Estimated by a model fitted to DFT

* Fm-3m SrO(100) on top of P-4m2 HgCdTe2(100) [zincblende (110)]: ML-r2SCAN+rVV10 ideal work of separation 0.43 J/m2
* P6222 NbGe2(10-10) on top of F-43m SiGe(110): ML-r2SCAN+rVV10 (remark: this method failed a lab check: work of separation) ideal work of separation 2.24 J/m2